Surrogate-model predictions

AlAs (F-43m), 0 state of Ta(i), zinc-blende
functional: ML-estimated r2SCAN
migration barrier: 1.9 eV

SiC (F-43m), +2 state of I(Si) diffusing via V(Si), 3C
functional: ML-predicted HSE06
rate-limiting migration barrier: 6.15 eV

CaF2, S(i) with charge 0, fluorite-type
functional: ML-r2SCAN
activation energy for migration: 0.64 eV

cuprite Cu2O, diffusing Zr interstitials in the +1 charge state
functional: ML-predicted r2SCAN
hopping barrier for long-range diffusion: 0.93 eV

scandium oxide (Ia-3), interstitial vanadium diffusion, bixbyite, charge state +1
functional: ML-estimated HSE06 hybrid DFT
migration barrier: 1.86 eV

GeO2 (P42/mnm), Br interstitial, q = +3, rutile
functional: ML-predicted r2SCAN
migration barrier: 1.48 eV

LiTaO3 (R3c), migration of interstitial arsenic, rhombohedral, charge +5
functional: ML-estimated HSE06
migration barrier: 3 eV

GaAs (F-43m), Cr atom at an interstitial site [+2], zinc-blende
functional: ML-r2SCAN
activation energy for migration: 0.63 eV

La2O3, Cd(La) diffusing via V(La) in the -4 charge state, hexagonal
functional: ML-r2SCAN
migration energy: 1.46 eV

monoclinic ZrO2, Cr_int(+1)
functional: ML-estimated r2SCAN
migration barrier: 2.74 eV

GaP (F-43m), vacancy-assisted O on P sites (with V_P) with charge -2, zinc-blende
functional: estimated r2SCAN
migration barrier: 2.7 eV